Estimates, from a fitted model

Nominal ML-estimated electrical resistivity of the titanium holmium carbide Ti2HoC: 14.0 μΩ cm

Nominal ML-estimated heat of formation of the copper oxide Cu2O6: -0.27 eV/atom

Nominal ML-estimated fundamental band gap of Al0.45Zn0.3Sb0.7Te0.55: 0.44 eV

Nominal ML-estimated high-frequency dielectric constant of the lead magnesium niobium oxide Pb1.83Mg0.36Nb1.64O6.39: 5.8

Nominal ML-estimated thermal conductivity k of Sc3Ag7Te6S2: 0.324 W/(m K)

Nominal ML-estimated fundamental band gap of the rubidium gadolinium sodium sulfide Rb2Gd4Na4S9: 3.15 eV

Nominal ML-estimated fundamental band gap of the indium gallium arsenide In0.97Ga0.03As: 0.21 eV

Nominal ML-estimated fundamental band gap of Ca2Zn3Si2B2N8: 3.88 eV